A fitted model's guesses for materials that may not exist:

crystal & functional & remark & predicted Tauc-plot optical bandgap [eV] \\
\hline
amorphous 78SnO$_{2}$–14Al$_{2}$O$_{3}$–7.9Ga$_{2}$O$_{3}$ (mol%) & ML-r²SCAN with HSE06's shift & a learned potential made the glass; this method failed a lab check & 2.66 \\
amorphous 87SiO$_{2}$–9.6Y$_{2}$O$_{3}$–3.4B$_{2}$O$_{3}$ (mol%) & ML-r²SCAN with HSE06's shift & a learned potential made the glass; this method failed a lab check & 6.71 \\
a-Ga$_{43}$Ge$_{17}$As$_{5}$Te$_{35}$ & ML-r²SCAN with HSE06's shift & a learned potential made the glass; this method failed a lab check & 0.77 \\
amorphous 68.4Al$_{2}$O$_{3}$–24.6HfO$_{2}$–7Nb$_{2}$O$_{5}$ (mol%) & ML-r²SCAN with HSE06's shift & a learned potential made the glass; this method failed a lab check & 4.57 \\
a-Hf$_{0.48}$Zr$_{0.31}$Al$_{0.21}$O$_{0.758}$N$_{0.758}$ & ML-r²SCAN with HSE06's shift & a learned potential made the glass; this method failed a lab check & 3.25 \\
amorphous Si79Mo21 oxide & ML-r²SCAN with HSE06's shift & a learned potential made the glass; this method failed a lab check & 4.58 \\
amorphous 59Ta$_{2}$O$_{5}$–41Sc$_{2}$O$_{3}$ (mol%) & ML-r²SCAN with HSE06's shift & a learned potential made the glass; this method failed a lab check & 4.83 \\
amorphous 37.9Bi$_{2}$O$_{3}$–62.1MgO (mol%) & ML-r²SCAN with HSE06's shift & a learned potential made the glass; this method failed a lab check & 3.21 \\
amorphous As27Zr31S42 & ML-r²SCAN with HSE06's shift & a learned potential made the glass; this method failed a lab check & 1.98 \\
amorphous Sb46Se43Si11 & ML-r²SCAN with HSE06's shift & a learned potential made the glass; this method failed a lab check & 0.82 \\
amorphous Cu61Nb21Ge18 oxide & ML-r²SCAN with HSE06's shift & a learned potential made the glass; this method failed a lab check & 3.85 \\
amorphous Hf55N45 oxide & ML-r²SCAN with HSE06's shift & a learned potential made the glass; this method failed a lab check & 4.22 \\
amorphous Ge40As19Se41 & ML-r²SCAN with HSE06's shift & a learned potential made the glass; this method failed a lab check & 0.88 \\
amorphous Si64B17Ni15Al4 oxide & ML-r²SCAN with HSE06's shift & a learned potential made the glass; this method failed a lab check & 5.73 \\
a-As$_{17}$Ge$_{5}$Te$_{61}$Se$_{17}$ & ML-r²SCAN with HSE06's shift & a learned potential made the glass; this method failed a lab check & 0.71 \\
amorphous 96.1Ga$_{2}$O$_{3}$–3.9WO$_{3}$ (mol%) & ML-r²SCAN with HSE06's shift & a learned potential made the glass; this method failed a lab check & 3.48 \\
amorphous 32.9B$_{2}$O$_{3}$–60.1SiO$_{2}$–7Lu$_{2}$O$_{3}$ (mol%) & ML-r²SCAN with HSE06's shift & a learned potential made the glass; this method failed a lab check & 7.15 \\
a-Si$_{0.46}$Al$_{0.4}$Y$_{0.14}$O$_{1.413}$N$_{0.211}$ & ML-r²SCAN with HSE06's shift & a learned potential made the glass; this method failed a lab check & 5.60 \\
amorphous 61.4TiO$_{2}$–20.5B$_{2}$O$_{3}$–18.1SiO$_{2}$ (mol%) & ML-r²SCAN with HSE06's shift & a learned potential made the glass; this method failed a lab check & 4.32 \\
a-Si$_{15}$Se$_{82}$Te$_{3}$ & ML-r²SCAN with HSE06's shift & a learned potential made the glass; this method failed a lab check & 1.54 \\
amorphous Si$_{31}$Zn$_{6}$Na$_{63}$ alloy & ML-r²SCAN with HSE06's shift & a learned potential made the glass; this method failed a lab check & 1.83 \\
amorphous Te55Ge20Si13Pb12 oxide & ML-r²SCAN with HSE06's shift & a learned potential made the glass; this method failed a lab check & 3.81 \\
a-S$_{12}$Ge$_{19}$As$_{51}$Se$_{18}$ & ML-r²SCAN with HSE06's shift & a learned potential made the glass; this method failed a lab check & 1.03 \\
a-In$_{6}$S$_{64}$Te$_{30}$ & ML-r²SCAN with HSE06's shift & a learned potential made the glass; this method failed a lab check & 0.94 \\
amorphous Ta23As7Se47Si23 & ML-r²SCAN with HSE06's shift & a learned potential made the glass; this method failed a lab check & 1.86 \\
a-Ge$_{34}$Si$_{18}$Te$_{48}$ & ML-r²SCAN with HSE06's shift & a learned potential made the glass; this method failed a lab check & 0.62 \\
a-Si$_{0.52}$Al$_{0.33}$La$_{0.15}$O$_{0.936}$N$_{0.55}$ & ML-r²SCAN with HSE06's shift & a learned potential made the glass; this method failed a lab check & 5.00 \\
a-Ga$_{78}$As$_{6}$S$_{7}$Te$_{9}$ & ML-r²SCAN with HSE06's shift & a learned potential made the glass; this method failed a lab check & 0.83 \\
amorphous 42.6B$_{2}$O$_{3}$–52.9MgO–4.4Y$_{2}$O$_{3}$ (mol%) & ML-r²SCAN with HSE06's shift & a learned potential made the glass; this method failed a lab check & 6.68 \\
a-Sb$_{44}$Mo$_{21}$Te$_{35}$ & ML-r²SCAN with HSE06's shift & a learned potential made the glass; this method failed a lab check & 0.88 \\
amorphous Nb81Zr19 oxide & ML-r²SCAN with HSE06's shift & a learned potential made the glass; this method failed a lab check & 4.20 \\
a-Sr$_{14}$Se$_{86}$ & ML-r²SCAN with HSE06's shift & a learned potential made the glass; this method failed a lab check & 1.56 \\